Values estimated by a neural network for real and hypothetical materials (not calculations).

[ML-r2SCAN meta-GGA] HfMo2 on InAlAs2(110): interface energy = 0.60 J/m²
[ML-r2SCAN meta-GGA] TaIr3 on 6H-SiC(000-1): interface energy = 1.51 J/m²
[ML-r2SCAN meta-GGA] TiSi/CdZnTe2(001) stack: interface energy = 0.86 J/m²
[ML-r2SCAN meta-GGA] CaGe on diamond(110): interface energy = 3.94 J/m²
[ML-r2SCAN meta-GGA] TaC/GaSb(100) stack: interface energy = 1.58 J/m²
[ML-r2SCAN meta-GGA] NbB2 on F-terminated diamond(001): interface energy = -2.13 J/m²
[ML-r2SCAN meta-GGA] Pd3P/c-BN(110) stack: interface energy = 3.70 J/m²
[ML-r2SCAN meta-GGA] Nb3In on AlSb(110): interface energy = 0.71 J/m²
[ML-r2SCAN meta-GGA] Pd2Si on O-terminated diamond(110): interface energy = 0.31 J/m²
[ML-r2SCAN meta-GGA] VGe2/Si(110) stack: interface energy = 0.89 J/m²
[ML-r2SCAN meta-GGA] TaNi2Ga/InGaAs2(110) stack: interface energy = 0.87 J/m²
[ML-r2SCAN meta-GGA] ZrNi2Si2/GaP(100) stack: interface energy = 0.86 J/m²
[ML-r2SCAN meta-GGA] Mg2La/AlGaAs2(001) stack: interface energy = -1.21 J/m²
[ML-r2SCAN meta-GGA] NiGe/ZnO(10-10) stack: interface energy = 1.41 J/m²
[ML-r2SCAN meta-GGA] Rh2Sb/CdTe(001) stack: interface energy = 0.67 J/m²
[ML-r2SCAN meta-GGA] VP/Si(111) stack, with segregated Sc: interface energy = 0.78 J/m²
[ML-r2SCAN meta-GGA] Ti2Ga3 on Si(110), with segregated Sn: interface energy = 0.81 J/m²
[ML-r2SCAN meta-GGA] HfGe/BP(001) stack: interface energy = 1.13 J/m²
[ML-r2SCAN meta-GGA] NiB on BeTe(001): interface energy = 1.23 J/m²
[ML-r2SCAN meta-GGA] Hf5Si3/Si(110) stack, with segregated Te: interface energy = 1.02 J/m²
[ML-r2SCAN meta-GGA] Sc3Si5 on BAs(001): interface energy = 0.41 J/m²
[ML-r2SCAN meta-GGA] Nb5Si3/ZnTe(001) stack: interface energy = 1.28 J/m²
[ML-r2SCAN meta-GGA] Er5Si3/Si(110) stack, with segregated In: interface energy = 0.55 J/m²
[ML-r2SCAN meta-GGA] Zr5Si3/c-BN(001) stack: interface energy = 3.40 J/m²
[ML-r2SCAN meta-GGA] ScGa/AlSb(001) stack: interface energy = 0.13 J/m²
[ML-r2SCAN meta-GGA] YB12/AlSb(110) stack: interface energy = 1.41 J/m²
[ML-r2SCAN meta-GGA] Y/diamond(100) stack: interface energy = 2.02 J/m²
[ML-r2SCAN meta-GGA] LaS/GaN(10-10) stack: interface energy = 1.02 J/m²
[ML-r2SCAN meta-GGA] TaPd3/α-Ga2O3(0001) stack: interface energy = 0.81 J/m²
[ML-r2SCAN meta-GGA] NbC on InAs(110): interface energy = 0.91 J/m²
[ML-r2SCAN meta-GGA] Re3B on Si(110): interface energy = 1.27 J/m²
[ML-r2SCAN meta-GGA] VNi3/Ge(100) stack: interface energy = 0.74 J/m²